Surrogate-model predictions

surrogate r²SCAN+rVV10 run on TiAl3 (101)/CoSn (0001) interface finished: interfacial work of separation = 3.98 J/m^2
surrogate r²SCAN+rVV10 run on Cr3C2 (101)/Sn (110) interface finished: interfacial work of separation = 2.43 J/m^2
surrogate r²SCAN+rVV10 run on Zr5Al3C (10-10)/BaSrTi2O6 (100) [perovskite (110)] interface (remark: this method failed a lab check: work of separation) finished: interfacial work of separation = 2.08 J/m^2
surrogate r²SCAN+rVV10 run on β-W (100)/CaSO4 (010) interface (remark: this method failed a lab check: work of separation) finished: interfacial work of separation = 0.87 J/m^2
surrogate r²SCAN+rVV10 run on Ti3B4 (001)/Sr3SiO (010) interface (remark: this method failed a lab check: work of separation) finished: interfacial work of separation = 1.14 J/m^2
surrogate r²SCAN+rVV10 run on Ni(111) on TiSi(001) (FeB structure) (remark: this method has passed no lab check, and failed one on pairs that react) finished: interfacial work of separation = 3.85 J/m^2
surrogate r²SCAN+rVV10 run on F-43m NbRuSb(100) on F-43m ZnTe(110) finished: interfacial work of separation = 1.03 J/m^2
surrogate r²SCAN+rVV10 run on Al (110)/KCuO2 (110) interface (remark: this method failed a lab check: work of separation) finished: interfacial work of separation = 1.11 J/m^2
surrogate r²SCAN+rVV10 run on Al-terminated 211 MAX-structured Ti2AlN (0001)–K (110) interface (remark: this method has passed no lab check, and failed one on pairs that react) finished: interfacial work of separation = 0.84 J/m^2
surrogate r²SCAN+rVV10 run on VIr3 (100)/Tb2O2Te (102) interface (remark: this method failed a lab check: work of separation) finished: interfacial work of separation = 2.17 J/m^2
surrogate r²SCAN+rVV10 run on Sm (0001)/CaAgP (10-10) interface (remark: this method failed a lab check: work of separation) finished: interfacial work of separation = 2.25 J/m^2
surrogate r²SCAN+rVV10 run on Cu3VSe4 (100)/RuS2 (100) interface finished: interfacial work of separation = 1.15 J/m^2